Estimated by a model fitted to DFT

crystal; symmetry; case; functional; remark; result
SiC; P63mc; Y migration by the vacancy mechanism, 4H, on C's site, paired with a vacancy of C, charge +3; ML-r²SCAN; -; migration barrier 4.86 eV
baddeleyite-type HfO2; -; complex formed by Fe on the Hf site and Ta on the Hf site (Fe_Hf–Ta_Hf); surrogate HSE06; shallow levels aren't counted; E(−/2−) - E_VBM 5.04 eV
wurtzite GaN; P63mc; complex formed by Mg on the Ga site and a Ni interstitial defect (Mg_Ga–Ni_i); estimated HSE06; shallow levels aren't counted; E(0/−) - E_VBM 2.46 eV
anatase TiO2; I41/amd; In on Ti's site next to La on Ti's site; ML-estimated HSE06; -; complex binding energy ((In_Ti-La_Ti) (q = +2) formed from In_Ti (q = 0) + La_Ti (q = +2), positive means attraction) 0.37 eV
α-Al2O3; R-3c; complex formed by C on the Al site and I on the O site (C_Al–I_O); estimated HSE06; shallow levels aren't counted; E(0/2−) - E_VBM 5.45 eV
ordered Hf0.5Zr0.5O2; Pc; complex formed by Zn on the Zr site and a missing O atom (Zn_Zr–v_O), compositionally ordered alloy; estimated HSE06; -; complex binding energy ((Zn_Zr-v_O) (q = 0) formed from Zn_Zr (q = -2) + v_O (q = +2), positive means attraction) 1.74 eV
wurtzite BeO; -; complex formed by Cu on the Be site and a Fe interstitial defect (Cu_Be–Fe_i); estimated HSE06; -; complex binding energy ((Cu_Be-Fe_i) (q = +2) formed from Cu_Be (q = 0) + Fe_i (q = +2), positive means attraction) 1.04 eV
Y2O3; Ia-3; S migration by the vacancy mechanism, bixbyite, on O's site, paired with a vacancy of O, charge 0; ML-predicted r²SCAN; -; migration barrier 2.66 eV
diamond cubic Si; -; complex formed by a substitutional Au impurity and a substitutional Zn impurity (Au_Si–Zn_Si); estimated HSE06; shallow levels aren't counted; E(+/0) - E_VBM 0.14 eV
α-quartz GeO2; P3121; complex formed by S on the O site and a Cu interstitial defect (S_O–Cu_i); estimated HSE06; -; complex binding energy (neutral pair from neutral constituents, positive means attraction) 0.59 eV
InGaZnO4; P2/m; complex formed by O on the Zn site and a missing In atom (O_Zn–v_In), compositionally ordered alloy; estimated HSE06; -; complex binding energy ((O_Zn-v_In) (q = +1) formed from O_Zn (q = +1) + v_In (q = 0), positive means attraction) 1.1 eV
ZrO2; P21/c; Se migration by the vacancy mechanism, monoclinic, on O's site, paired with a vacancy of O, charge +2; ML-estimated r²SCAN; -; migration barrier 2.53 eV